Formula & Space group & Theory & Total (electronic + ionic) dielectric constant \\
\hline
Ge₂TaO₆ & C2 & ML-r²SCAN+U, with HSE06's ε∞ & 13 \\